{"compound": "AgK2NbS4", "space_group": "Fddd", "method": "ML-r²SCAN and r²SCAN+rVV10", "highest polar longitudinal optical phonon frequency [cm⁻¹]": 450}
{"compound": "Al2GaMg6", "space_group": "P-62m", "method": "ML-DFT-r2SCAN", "Poisson's ratio": 0.294}
{"compound": "LaO3Sb", "space_group": "Pnnm", "method": "ML-r²SCAN+SOC", "magnitude of the valence-band spin splitting [meV]": 0.00}
{"compound": "Au2LaSr", "space_group": "Amm2", "method": "ML-DFT-r2SCAN", "vt [km/s]": 1.42}
{"compound": "As4MgNi3O14", "space_group": "P21/c", "method": "ML-r²SCAN+U shifted to the HSE06 gap", "η_max of an ideal 0.5 μm thick solar cell (direct transitions only) [%]": 0.1}
{"compound": "Al3PdZn", "space_group": "Cmce", "method": "ML-DFT-r2SCAN", "vt [km/s]": 3.15}
{"compound": "CsMgO4P", "space_group": "P21/c", "system": "at T = 300 K", "method": "ML-DFT-r2SCAN", "phononic thermal diffusivity [mm²/s]": 0.45}
{"compound": "CaO6Sb2", "space_group": "P-31m", "method": "ML-DFT-HSE06", "estimated smallest direct gap including spin–orbit coupling (SOC) [eV]": 5.07}